Predictions of a model fitted to DFT for materials that may not exist (not first-principles results)

| Crystal | Space group | Case | Functional | Remark | Result |
|---|---|---|---|---|---|
| melt-quenched amorphous Pb-doped TiO2 (18 cation % Pb) | - | - | ML-r2SCAN | a learned potential made the glass | static relative permittivity εr 31.9 |
| Co(111) [Fm-3m] contact on CdO(100) [Fm-3m], fit 2 | - | - | ML-r2SCAN+rVV10 with HSE06 band edges | this method failed a lab check | n-type barrier height -0.96 eV |
| Ba2 O1 S3 Ti1 | P1 | - | ML-HSE06 | - | high-frequency relative permittivity 4.80 |
| Al3InGe2O10 | P-1 | - | ML-r2SCAN+rVV10 | - | G 90 GPa |
| N8 Zr7 | Fm-3m | (331) facet | ML-r2SCAN | - | surface formation energy 1.89 J/m² |
| Au2 B5 Te8 Y1 | P-6 | (10-10) facet | an ML model of the study of adsorption in HSE06 (starting from r2SCAN's structures) | - | hydrogen adsorption energy calculated with the HSE06 hybrid functional -0.22 eV |
| Zr5Al3N | P63/mcm | - | ML-r2SCAN | - | orientation-averaged linear expansion coefficient α(300 K) 7.7 ppm/°C |
| Al1 Mg1 Pd6 | P4/mmm | - | ML-r2SCAN | - | ħω_p 5.31 eV |
| melt-quenched amorphous arsenic-tellurium-sulfur (7 at.% As, 74 at.% Te and 19 at.% S) | - | - | ML-r2SCAN+rVV10 | a learned potential made the glass | mass density (ρ) 5.20 g/cm³ |
| Mn1 S4 Sn2 | Cmmm | S diffusion via vacancies, path: the easiest | ML-r2SCAN+rVV10 on a learned potential's paths | - | migration energy 0.91 eV |
| Fddd Sc2S3(001) on Pnma Sb2S3(100) | - | - | ML-r2SCAN+rVV10 with HSE06 band edges | - | valence-band edge of Sc2S3 above that of Sb2S3 0.04 eV |
| a-SiO2/SnO_x/a-HfO2 | - | - | ML-r2SCAN | a learned potential made the glass; this method failed a lab check; the HfO2 is largely crystalline | threshold voltage shift ΔVth -0.016 V |